PdSr₂O₄ [P-1, No. 2] was studied in ML-r2SCAN meta-GGA, where its effective hole mass equals 3 m₀.
Within ML-r2SCAN meta-GGA, Ba2PuO2(PO4)2 [C2/m] is found to have an effective hole mass of 8 m₀.
Within ML-r2SCAN+U, Sr3CoTi2O9 [P-3m1] is found to have an effective hole mass of 2.1 m₀.
CaCdF4 [P4/mmm] was studied in ML-r2SCAN meta-GGA, where its effective hole mass equals 3.1 m₀.
ZnMg₂As₂ [P3m1, No. 156] was studied in ML-r2SCAN+rVV10, where its effective hole mass equals 0.5 m₀.
Tl(SO4)(OH) [P21/c] was studied in ML-r2SCAN meta-GGA, where its effective hole mass equals 5 m₀.
Li3Mg6Al2BO12 [P63mc] was studied in ML-r2SCAN meta-GGA, where its effective hole mass equals 6 m₀.
C11H9N5O6 [P-1] was studied in ML-r2SCAN+rVV10, where its effective hole mass equals 8 m₀.
PbO₂I₂ [C2/m, No. 12] was studied in ML-r2SCAN+rVV10, where its effective hole mass equals 1.0 m₀.
Within ML-r2SCAN+rVV10, C20H26MnN4O8 [P-1] is found to have an effective hole mass of 25 m₀.
Within ML-r2SCAN+rVV10, C₁₅H₁₁ClO [P-1, No. 2] is found to have an effective hole mass of 8 m₀.
BiInAl₂Se₃S₃ [C222₁, No. 20] was studied in ML-r2SCAN+rVV10, where its effective hole mass equals 1.6 m₀.
Within ML-r2SCAN+rVV10, ThAuFrTe₃ [Cmcm, No. 63] is found to have an effective hole mass of 0.6 m₀.
Nb₃La₃Ra₆SiO₂₀ [C2/m, No. 12] was studied in ML-r2SCAN meta-GGA, where its effective hole mass equals 5 m₀.
Within ML-r2SCAN meta-GGA, NaRb₃F₄ [Pmn2₁, No. 31] is found to have an effective hole mass of 7 m₀.
Within ML-r2SCAN+rVV10, NbS₂I₂ [C2/m, No. 12] is found to have an effective hole mass of 2.3 m₀.
BeIn2Te2S2 [P1] was studied in ML-r2SCAN+rVV10, where its effective hole mass equals 0.5 m₀.
Within ML-r2SCAN meta-GGA, CaLiAs [P4/nmm, No. 129] is found to have an effective hole mass of 0.5 m₀.
Within ML-r2SCAN meta-GGA, Mg₂NaF₅ [Cmcm, No. 63] is found to have an effective hole mass of 7 m₀.
Within ML-r2SCAN meta-GGA, TiCuKSe₃ [P2₁/m, No. 11] is found to have an effective hole mass of 0.8 m₀.
Within ML-r2SCAN+U, Ti7O13 [P1] is found to have an effective hole mass of 12 m₀.
Si₃P₄ [P-3m1, No. 164] was studied in ML-r2SCAN+rVV10, where its effective hole mass equals 0.6 m₀.
C6H15IN2O4 [P21] was studied in ML-r2SCAN+rVV10, where its effective hole mass equals 10 m₀.
Within ML-r2SCAN meta-GGA, KSrBe2(BO3)2F [P63/m] is found to have an effective hole mass of 3 m₀.
WHg₃Ni₁₀Sr₂O₁₈ [Cm, No. 8] was studied in ML-r2SCAN+U, where its effective hole mass equals 2.7 m₀.
Within ML-r2SCAN+rVV10, PbInI2Cl [Cmcm] is found to have an effective hole mass of 0.8 m₀.
Within ML-r2SCAN meta-GGA, Cs3K2Ag4BrF24 [C2/c] is found to have an effective hole mass of 20 m₀.
Ca2PbSi3O9 [P-1] was studied in ML-r2SCAN meta-GGA, where its effective hole mass equals 6 m₀.
K2SnF4 [Cc] was studied in ML-r2SCAN meta-GGA, where its effective hole mass equals 4 m₀.
MgBe4Se5 [I-4] was studied in ML-r2SCAN, averaged at 300 K, over all directions, where its avg. m_h* equals 0.7 m₀.
IrHfICl₆ [C2/c, No. 15] was studied in ML-r2SCAN+rVV10, where its effective hole mass equals 4 m₀.
VTi₂O₄ [P4₁22, No. 91] was studied in ML-r2SCAN+U, where its effective hole mass equals 7 m₀.